A fitted model's guesses for real and hypothetical materials:

| Compound | Space group | Case | Method | Remark | Result |
|---|---|---|---|---|---|
| Y2Se3 (yttrium(III) selenide) | Fddd, orthorhombic | (100) surface | ML-r²SCAN+rVV10 | - | VBM depth below vacuum 5.45 eV |
| crystalline TiVN2 on amorphous Al2O3 | - | - | ML-DFT-r2SCAN | a learned potential made the glass | unrelaxed W_sep 1.15 J m⁻² |
| Cs3Sr2Br5F2 | I4/mmm | - | ML-r²SCAN+rVV10 | - | mh 4.8 m_e |
| Sr5Al5Pt2 | C2/m | - | ML-DFT-r2SCAN | - | formation enthalpy -0.51 eV/atom |